Estimates from a network trained on simulations (not first-principles results).

We ran ML-r2SCAN with hybrid band edges on the a-La<sub>0.5</sub>In<sub>0.5</sub>O<sub>1.29</sub>N<sub>0.14</sub>/4H-SiC interface (remark: a learned potential made the glass; this method failed a lab check) and found that its CBO (La<sub>0.5</sub>In<sub>0.5</sub>O<sub>1.29</sub>N<sub>0.14</sub> relative to 4H-SiC) is -1.24 eV.

We ran ML-r2SCAN with hybrid band edges on amorphous La0.6Al0.4O1.5 on Si3Ge (remark: a learned potential made the glass; this method failed a lab check) and found that its CBO (La<sub>0.6</sub>Al<sub>0.4</sub>O<sub>1.5</sub> relative to Si<sub>3</sub>Ge) is 2.23 eV.

We ran ML-r2SCAN with hybrid band edges on the a-Y<sub>0.7</sub>Zr<sub>0.3</sub>O<sub>1.41</sub>N<sub>0.16</sub>/GaN interface (remark: a learned potential made the glass; this method failed a lab check) and found that its CBO (Y<sub>0.7</sub>Zr<sub>0.3</sub>O<sub>1.41</sub>N<sub>0.16</sub> relative to GaN) is 1.35 eV.

When the a-GeO<sub>1.71</sub>Sb<sub>0.19</sub>/GaN interface is calculated with ML-r2SCAN with hybrid band edges (remark: a learned potential made the glass; this method failed a lab check), the CBO (Ge<sub>1</sub>O<sub>1.71</sub>Sb<sub>0.19</sub> relative to GaN) is 1.00 eV.

We ran ML-r2SCAN with hybrid band edges on amorphous Ge0.8Ta0.2O2.1 on InAs (remark: a learned potential made the glass; this method failed a lab check) and found that its CBO (Ge<sub>0.8</sub>Ta<sub>0.2</sub>O<sub>2.1</sub> relative to InAs) is 2.56 eV.

We ran ML-r2SCAN with hybrid band edges on amorphous Al0.8Ga0.2O1.5 on 4H-SiC (remark: a learned potential made the glass; this method failed a lab check) and found that its CBO (Al<sub>0.8</sub>Ga<sub>0.2</sub>O<sub>1.5</sub> relative to 4H-SiC) is 0.38 eV.

When the a-Hf<sub>0.5</sub>Y<sub>0.5</sub>O<sub>1.07</sub>P<sub>0.46</sub>/GaN interface is calculated with ML-r2SCAN with hybrid band edges (remark: a learned potential made the glass; this method failed a lab check), the CBO (Hf<sub>0.5</sub>Y<sub>0.5</sub>O<sub>1.07</sub>P<sub>0.46</sub> relative to GaN) is 1.07 eV.

We ran ML-r2SCAN with hybrid band edges on the a-SiO<sub>1.45</sub>N<sub>0.36</sub>/SiGe interface (remark: a learned potential made the glass; this method failed a lab check) and found that its CBO (Si<sub>1</sub>O<sub>1.45</sub>N<sub>0.36</sub> relative to SiGe) is 3.24 eV.

We ran ML-r2SCAN with hybrid band edges on the a-Hf<sub>0.8</sub>Zn<sub>0.2</sub>O<sub>1.8</sub>/1L-WSe<sub>2</sub> interface (remark: a learned potential made the glass; this method failed a lab check) and found that its CBO (Hf<sub>0.8</sub>Zn<sub>0.2</sub>O<sub>1.8</sub> relative to WSe<sub>2</sub>) is 1.48 eV.

When the a-Hf<sub>0.9</sub>Zn<sub>0.1</sub>O<sub>1.63</sub>N<sub>0.18</sub>/4H-SiC interface is calculated with ML-r2SCAN with hybrid band edges (remark: a learned potential made the glass; this method failed a lab check), the CBO (Hf<sub>0.9</sub>Zn<sub>0.1</sub>O<sub>1.63</sub>N<sub>0.18</sub> relative to 4H-SiC) is 0.59 eV.

When amorphous B0.7La0.3O1.09N0.27 on 4H-SiC is calculated with ML-r2SCAN with hybrid band edges (remark: a learned potential made the glass; this method failed a lab check), the CBO (B<sub>0.7</sub>La<sub>0.3</sub>O<sub>1.09</sub>N<sub>0.27</sub> relative to 4H-SiC) is 1.81 eV.

When the a-Ta<sub>0.6</sub>Ca<sub>0.4</sub>O<sub>1.9</sub>/Si interface is calculated with ML-r2SCAN with hybrid band edges (remark: a learned potential made the glass; this method failed a lab check), the CBO (Ta<sub>0.6</sub>Ca<sub>0.4</sub>O<sub>1.9</sub> relative to Si) is 1.14 eV.

We ran ML-r2SCAN with hybrid band edges on the a-Hf<sub>0.8</sub>P<sub>0.2</sub>O<sub>1.3</sub>/1L-WSe<sub>2</sub> interface (remark: a learned potential made the glass; this method failed a lab check) and found that its CBO (Hf<sub>0.8</sub>P<sub>0.2</sub>O<sub>1.3</sub> relative to WSe<sub>2</sub>) is 1.52 eV.

When amorphous La0.7Al0.3O1.5 on monolayer MoTe2 is calculated with ML-r2SCAN with hybrid band edges (remark: a learned potential made the glass; this method failed a lab check), the CBO (La<sub>0.7</sub>Al<sub>0.3</sub>O<sub>1.5</sub> relative to MoTe<sub>2</sub>) is 3.02 eV.

When the a-La<sub>2</sub>Ba<sub>2</sub>O<sub>5</sub>/4H-SiC interface is calculated with ML-r2SCAN with hybrid band edges (remark: a learned potential made the glass; this method failed a lab check), the CBO (La<sub>2</sub>Ba<sub>2</sub>O<sub>5</sub> relative to 4H-SiC) is -0.32 eV.

We ran ML-r2SCAN with hybrid band edges on the a-LaNbO<sub>4</sub>/4H-SiC interface (remark: a learned potential made the glass; this method failed a lab check) and found that its CBO (LaNbO<sub>4</sub> relative to 4H-SiC) is -0.06 eV.